formula	theory	remark	result
SnSiS glass (atomic ratio Sn:Si:S = 11:3:86)	ML-r²SCAN with HSE06's shift	a learned potential made the glass; this method failed a lab check	predicted E_Tauc 1.77 eV
GaAs/AlAs0.0625P0.9375 on GaP(110)	ML-HSE06+SOC	this method failed a lab check	valence band step from the second layer to the first layer 1.31 eV